ML-r²SCAN+rVV10 gives the (100) surface plane of LaAs (lanthanum arsenide) in F4̄3m (from the bulk band edges) an ionization energy of 4.23 eV. ML-r²SCAN with HSE06 band edges gives LaSn3 on AlSb(001) (remark: this method failed a lab check) a Schottky barrier to the conduction band of 0.68 eV.